Estimated by a model fitted to DFT

fcc Pt (100)/tetragonal CuAl2 (101) stack / surrogate r²SCAN+rVV10 / work of interfacial separation: 5 J m-2
monoclinic Bi2O3 (010)/hexagonal GaN (11-20) stack / surrogate r²SCAN+rVV10 / work of interfacial separation: 0.8 J m-2
tetragonal Bi2O2Se (112)/rhombohedral BiI3 (0001) stack / surrogate r²SCAN+rVV10 / work of interfacial separation: 0.3 J m-2
hexagonal TaB2 (10-11)/cubic GaSb (111)B stack / surrogate r²SCAN+rVV10 (remark: this method failed a lab check: work of separation) / work of interfacial separation: 1.3 J m-2